Machine-learning estimates (not simulated directly).

At the ML-r²SCAN with HSE06 band edges level, the point defect Mg_Zn in MgZn₃O₄ (P-43m) (defect formation energy minimized over growth conditions) (remark: further charges may be stable) shows a defect formation energy at mid-gap of 0.14 eV.

According to ML-r²SCAN, Ni₄₃Mo₁₈B₃₉ glass (at.%) (remark: a learned potential made the glass) has a formation energy per atom of -0.12 eV/atom.

According to ML-r²SCAN with HSE06 band edges, the point defect v_O in C₁₅H₁₄N₂O₂ (P-1) (defect formation energy minimized over growth conditions) (remark: further charges may be stable) has a defect formation energy at mid-gap of 0.83 eV.

According to ML-r²SCAN, c-BN (001) with a TaAl₃ overlayer has an interfacial energy γ of 3.19 J m⁻².

According to ML-r²SCAN+rVV10, amorphous Si₀.₅₅Al₀.₄₁Ca₀.₀₄O₀.₄₆N₀.₈₆ (remark: a learned potential made the glass) has a mass density of 2.99 g/cm³.

At the ML-r²SCAN+rVV10 level, amorphous La₃₁As₂₀Te₄₉ (at.%) (remark: a learned potential made the glass) shows a Young's modulus (Y) of 35.3 GPa.

At the ML-r²SCAN level, the (121) surface of SrRhBi₃ (Pmn2₁) shows a surface energy per unit area of 0.52 J m⁻².

At the ML-r²SCAN with HSE06 band edges level, AlGaN₂ (0001) with a Ca₂N overlayer (remark: this method failed a lab check) shows an n-type Schottky barrier of 0.96 eV.